Formula, Symmetry, Case, Functional, Energy to exchange two nearby atoms [eV]
Ca5NbN5, Cm, "Ca and Nb on each other's sites, charge: 0", ML-r2SCAN, 2.04
scandium rhodium palladium silicide Sc2Rh4PdSi3, P-4m2, "(Pd_Si + Si_Pd) defect complex, charge: 0", ML-r2SCAN, 1.05
CaCoOTe, P63mc, "Co and Te on each other's sites, charge: 0", ML-r2SCAN, 4.82
intermetallic CaMgZr6Ni, Pmmm, "(Ni_Mg + Mg_Ni) defect complex, charge: 0", ML-r2SCAN, 0.97
Ca2In3GaSn4, Im-3, "Ga and Sn on each other's sites, charge: 0", ML-r2SCAN, 0.07
calcium palladium germanide CaPdGe3, Pm-3n, "(Ge_Pd + Pd_Ge) defect complex, charge: 0", ML-r2SCAN, 0.95
intermetallic HfCo, Pm-3m, "(Co_Hf + Hf_Co) defect complex, charge: 0", ML-r2SCAN, 3.56
GaP (gallium(III) phosphide), P6_3mc, "(Ga_P + P_Ga) defect complex, charge: 0", ML-r2SCAN, 2.88
lanthanum terbium oxide LaTbO3, R-3c, "(Tb_La + La_Tb) defect complex, charge: 0", ML-r2SCAN, 0.67
Li5U2S4ICl8, Immm, "(Li_U + U_Li) defect complex, charge: 0", ML-r2SCAN+rVV10, 1.93
In4GeSe4, Pa-3, "(Ge_In + In_Ge) defect complex, charge: 0", ML-r2SCAN, 0.99
La21Sc2Zn7, C2/m, "Zn and La on each other's sites, charge: 0", ML-r2SCAN, 0.94
CuGaSi2, P3m1, "Cu and Si on each other's sites, charge: 0", ML-r2SCAN, 0.85
SrCaCu2O4, I4/mmm, "Ca and Cu on each other's sites, charge: 0", ML-r2SCAN, 2.34
potassium tin sulfide K2SnS2, Ibam, "(K_Sn + Sn_K) defect complex, charge: 0", ML-r2SCAN, 1.29
chromium titanium nitride CrTi3N4, Pm-3m, "(Ti_Cr + Cr_Ti) defect complex, charge: 0", ML-r2SCAN, -0.01
CaMgCO4, Pnma, "(Ca_Mg + Mg_Ca) defect complex, charge: 0", ML-r2SCAN, 0.73
intermetallic Cs7LiPb8, C2/c, "(Li_Pb + Pb_Li) defect complex, charge: 0", ML-r2SCAN, 0.63
calcium gallium oxide Ca4Ga2O9, P-3c1, "(Ga_Ca + Ca_Ga) defect complex, charge: 0", ML-r2SCAN, 1.39
intermetallic LaIrZn5, P4/mmm, "(Zn_Ir + Ir_Zn) defect complex, charge: 0", ML-r2SCAN, 0.82
intermetallic Co3NiCu2, P3m1, "(Co_Ni + Ni_Co) defect complex, charge: 0", ML-r2SCAN, -0.15
Fe10CoZn, P4/mmm, "Zn and Co on each other's sites, charge: 0", ML-r2SCAN, -0.11
intermetallic LaRhIn5, P4/mmm, "(In_Rh + Rh_In) defect complex, charge: 0", ML-r2SCAN, 2.43
intermetallic Gd2Al, P4_2/mnm, "(Al_Gd + Gd_Al) defect complex, charge: 0", ML-r2SCAN, 1.80